* Pt₃Bi₃O₁₁ (Pn-3), vacancy-mediated O self-diffusion, path: the easiest: ML-r²SCAN on a learned potential's paths migration energy ΔEm 1.36 eV
* Nb₃CN (Fddd), vacancy-mediated N self-diffusion, path: the easiest: ML-r²SCAN on a learned potential's paths migration energy ΔEm 3.11 eV
* YCs₃Te₃ (C2/m), interstitial Cs (Csᵢ) diffusion, ion charge: 1, path: the easiest: ML-r²SCAN on a learned potential's paths migration energy ΔEm 0.25 eV
* calcium monotelluride (CaTe) (Fm-3m), vacancy-mediated Ca self-diffusion, ion charge: 2, path: the easiest: ML-HSE06 on a learned potential's paths migration energy ΔEm 1.58 eV
* Zr₃P₄ (Pnma), vacancy-mediated P self-diffusion, ion charge: -3, path: the easiest: ML-HSE06 on a learned potential's paths migration energy ΔEm 1.04 eV
* AlV₃ (P6₃/mmc), interstitial vanadium diffusion, path: the easiest: ML-r²SCAN on a learned potential's paths migration energy ΔEm 0.37 eV
* Np₂Bi₂SrO₉ (Cmc2₁), vacancy-mediated Sr self-diffusion, ion charge: 2, path: the easiest: ML-HSE06 on a learned potential's paths migration energy ΔEm 3.14 eV
* TaNbO5 (P21/c), O migration by the vacancy mechanism, charge: 2, path: the easiest: ML-r²SCAN on a learned potential's paths migration energy ΔEm 1.05 eV
* NpAu3 (Cmcm), Np migration by the interstitial mechanism, path: the easiest: ML-r²SCAN+rVV10 on a learned potential's paths migration energy ΔEm 0.98 eV
* CaSi₂O₆ (P23), interstitial Ca (Caᵢ) diffusion, ion charge: 2, path: the easiest: ML-r²SCAN on a learned potential's paths migration energy ΔEm 1.21 eV
* SrBi5O9 (P1), Bi migration by the interstitial mechanism, charge: 2, path: the easiest: ML-r²SCAN+rVV10 on a learned potential's paths migration energy ΔEm 0.67 eV
* WSiO₅ (I4/m), vacancy-mediated Si self-diffusion, ion charge: 3, path: the easiest: ML-r²SCAN on a learned potential's paths migration energy ΔEm 2.79 eV
* FeSnP₂O₈ (P2₁/m), vacancy-mediated Sn self-diffusion, ion charge: 2, path: the easiest: ML-r²SCAN+U on a learned potential's paths migration energy ΔEm 2.02 eV
* Mg3VO4 (Cmm2), O migration by the vacancy mechanism, charge: -2, path: the easiest: ML-HSE06 on a learned potential's paths migration energy ΔEm 2.30 eV
* AlInZnO₄ (R3m), vacancy-mediated O self-diffusion, ion charge: -2, path: the easiest: ML-r²SCAN on a learned potential's paths migration energy ΔEm 1.27 eV
* NiSc₅Te₄ (I4/m), interstitial Te (Teᵢ) diffusion, path: the easiest: ML-r²SCAN on a learned potential's paths migration energy ΔEm 0.80 eV
* ReMgP₂ (P6₃/mmc), vacancy-mediated Mg self-diffusion, ion charge: 2, path: the easiest: ML-HSE06 on a learned potential's paths migration energy ΔEm 1.27 eV
* Bi₃ZrLa₅ (P6₃/mcm), vacancy-mediated La self-diffusion, path: the easiest: ML-r²SCAN+rVV10 on a learned potential's paths migration energy ΔEm 0.81 eV
* LaNdB4H2F20 (P21/c), H migration by the vacancy mechanism, charge: 1, path: the easiest: ML-HSE06 on a learned potential's paths migration energy ΔEm 1.32 eV
* BeS (P63mc), Be migration by the interstitial mechanism, charge: 2, path: the easiest: ML-HSE06 on a learned potential's paths migration energy ΔEm 0.63 eV
* TiOs3B8 (P63/mmc), Os migration by the vacancy mechanism, path: the easiest: ML-r²SCAN on a learned potential's paths migration energy ΔEm 4.11 eV
* RhSmZn₃O₆ (R-3c), vacancy-mediated Zn self-diffusion, ion charge: 2, path: the easiest: ML-r²SCAN on a learned potential's paths migration energy ΔEm 0.85 eV
* NaSc3Ni3GeS9 (P21/c), S migration by the vacancy mechanism, path: the easiest: ML-r²SCAN+rVV10 on a learned potential's paths migration energy ΔEm 1.09 eV
* rubidium auride oxide (Rb₃AuO) (P6₃/mmc), vacancy-mediated Au self-diffusion, ion charge: 3, path: the easiest: ML-r²SCAN+U on a learned potential's paths migration energy ΔEm 0.73 eV